crystal & method & shortest interatomic distance across the interface [Å] \\
\hline
tetragonal Ga$_{2}$AsP(112) [zincblende (110)] with a rutile IrO$_{2}$(100) overlayer & ML-r2SCAN+rVV10 & 1.75 \\
hexagonal ZnO(10$\bar{1}$0) with an InSe(0001) [P$\bar{6}$m2] overlayer & ML-r2SCAN+rVV10 & 2.81 \\
cubic LuRh$_{2}$(111) with a rhombohedral Zr$_{3}$O(10$\bar{1}$1) overlayer & ML-r2SCAN+rVV10 & 2.43 \\
hexagonal SrP(10$\bar{1}$0) with an orthorhombic PdP$_{2}$O$_{6}$(210) overlayer & ML-r2SCAN+rVV10 & 2.31 \\